All results below come from a machine-learned surrogate that estimates what the named method would give; none is a calculation or measurement. Some random noise has been added.

Within the estimated r2SCAN approximation, the separation energy per unit area (after relaxation, impurity kept on the side that minimizes the energy) for Ag(001) bonded to WSi2(001) (molybdenum disilicide structure) with 4.3e14 atoms/cm² of N in between (remark: not checked against measurements) takes the value 1.3 J/m2.
In this work, the relaxed separation work (lower of the values for leaving the impurity on the film or on the substrate) for Pt3Sn(111) bonded to S-ended Ti2SC(0001) (211 MAX structure) with N at a coverage of 0.44 ML in between (remark: not checked against measurements) at the estimated r2SCAN level is about 0.0 J/m².
The short answer is that the estimated r2SCAN relaxed adhesion energy (work per area to split the interface, minimized over which surface keeps the impurity) for a film of Pd(001) on PbF2(111) (fluorite structure) with Cl impurities at 1.3e15 cm⁻² at the interface (remark: not checked against measurements) is about 0.39 J/m2.
Checked the estimated r2SCAN film-substrate work of separation (including relaxation, with the impurity remaining on the surface where it is more stable) for the Cu(001)/corundum-type Al2O3(11-20) boundary decorated with F at an areal density of 4.2 nm^-2 (remark: not checked against measurements) and got about 1.62 J/m².
For the relaxed film-substrate work of separation of Ir(001)/Bi2O3(010) (bismite structure) with O at an areal density of 2.5 nm^-2 between film and substrate (remark: this method failed a lab check: a work of adhesion's change between two substrates), estimated r2SCAN+rVV10 yields about 1.5 J/m2.
The estimated r2SCAN+rVV10 work of separation for Cu(111) bonded to IrO2(101) (rutile structure) with 8.2e14 atoms/cm² of Cl in between (remark: this method has passed no lab check, and failed one on pairs that react) is 0.8 J/m2.
System: the Bi(0001)/NiSi2(110) (fluorite structure) stack with 7.3e14 Zr atoms per square centimetre between the layers (remark: this method has passed no lab check, and failed one on pairs that react); functional: estimated r2SCAN+rVV10; interfacial work of separation: 2.0 J/m².
If you need the impurity-modified work of separation for orthorhombic perovskite-type LaScO3(010) covered first with 12.2 atoms of C per square nanometre and then with Nb(110) (remark: not checked against measurements), estimated r2SCAN gives 1.9 J/m2.
In the case of Au(111) in contact with PdSi(111) (MnP structure) across an interface containing H at a dose of 9.8e14 cm^-2 (remark: not checked against measurements), the relaxed work of separation (impurity left on the energetically preferred surface) from estimated r2SCAN is 0.84 J/m².
Note that the estimated r2SCAN+rVV10 relaxed separation work (lower of the values for leaving the impurity on the film or on the substrate) for TiN(001) bonded to Nb2O5(111) (B-type pentoxide structure) with 5.0 atoms/nm² of S in between (remark: this method failed a lab check: a work of adhesion's change between two substrates) is about 0.66 J/m2.
For reference, the estimated r2SCAN+rVV10 relaxed work of separation for Ir(111) on GaN(10-10) (wurtzite structure) with Cl at 3/4 monolayer coverage where the two meet (remark: this method failed its lab check) is 1.3 J/m².
Here the relaxed work of separation (impurity left on the energetically preferred surface) for the interface between Ru(0001) and MoO2(010) (tugarinovite structure) containing an amount of H equivalent to 0.15 ML (remark: this method has passed no lab check, and failed one on pairs that react) is given by estimated r2SCAN+rVV10 as about 2.2 J/m2.
The estimated r2SCAN+rVV10 relaxed adhesion energy (work per area to split the interface, minimized over which surface keeps the impurity) for Pt(001)/lithium niobate-type LiTaO3(10-10) with N at 5.7 atoms per nm² between film and substrate (remark: this method failed a lab check: a work of adhesion's change between two substrates) is about 0.5 J/m2.
